CuSO4 (P-1), (111) surface, from the bulk band edges by ML-HSE => E_vac − E_VBM 9.04 eV